Estimated by a model fitted to DFT

formula	theory	remark	result
Pm-3m Ti3AlC(100) on Fm-3m BaSe(100)	ML-r²SCAN+rVV10	this method failed a lab check: work of separation	work of separation per unit area 0.89 J m-2
hexagonal Nb₃Se₄ (10-10) on top of hexagonal PtSn (10-10)	ML-r²SCAN+rVV10	-	work of separation per unit area 1.34 J m-2
body-centered cubic Mo (111) on top of cubic Si (111)	ML-r²SCAN+rVV10	this method failed a lab check: work of separation	work of separation per unit area 4.27 J m-2
orthorhombic Cr₃C₂ (001) on top of cubic CeO₂ (111)	ML-r²SCAN+rVV10	this method failed a lab check: work of separation	work of separation per unit area 2.79 J m-2
hexagonal PdTe (0001) on top of body-centered cubic Ta (110)	ML-r²SCAN+rVV10	-	work of separation per unit area 3.61 J m-2
trigonal Pr₂O₂Se (0001) on top of B1 MgO (100)	ML-r²SCAN+rVV10	-	work of separation per unit area 0.73 J m-2
face-centered cubic Rh (110) on top of cubic CoSi₂ (110)	ML-r²SCAN+rVV10	-	work of separation per unit area 4.83 J m-2
Sb (0001)/BaWO₄ (101) (scheelite type) stack	ML-r²SCAN+rVV10	this method failed a lab check: a work of adhesion's change between two substrates	interface separation energy 0.25 J m-2